CdAg₂SiTe₃S (space group P1) by ML-r2SCAN+rVV10 → formation energy from the elements -0.26 eV/atom
Ge₄P₈Pd₃Pt (space group Fm3̄m) by ML-r2SCAN+rVV10 → formation energy from the elements -0.23 eV/atom
AlFeCoPd7 (space group Cmcm) by ML-r²SCAN → formation energy from the elements -0.30 eV/atom
Ca₂Au₂PdSb₂ (space group C2/m) by ML-r2SCAN+rVV10 → formation energy from the elements -0.76 eV/atom
Be₃Li₂Na₄Ge₃Te₁₂ (space group I4̄) by ML-r²SCAN → formation energy from the elements -0.58 eV/atom
CuFeAl₂La₂Na₂S₁₂ (space group P3m1) by ML-r2SCAN+U → formation energy from the elements -1.19 eV/atom
SnMgHo (space group I4/mmm) by ML-r²SCAN → formation energy from the elements -0.67 eV/atom
Al₄GaAg (space group Cmcm) by ML-r²SCAN → formation energy from the elements 0.08 eV/atom
Pt₆Ni₁₅Cd₂Mg₂ (space group Fmmm) by ML-r²SCAN → formation energy from the elements -0.13 eV/atom
TiCu5In2 (space group P4/mmm) by ML-r²SCAN → formation energy from the elements -0.04 eV/atom
VGeTe2HS2 (space group C2) by ML-r2SCAN+rVV10 → formation energy from the elements -0.39 eV/atom
olivine-type ScLiGeO₄ by ML-HSE06 → formation energy from the elements -2.58 eV/atom